Output of a DFT surrogate for possibly hypothetical materials (not simulated directly):

crystal; theory; remark; hole barrier from the first layer into the second [eV]
KNbO3/Pb0.5Ba0.5HfO3 heterojunction, strained to PbHfO3 (001); an ML model of a dielectric-dependent hybrid + SOC; this method failed a lab check; -0.20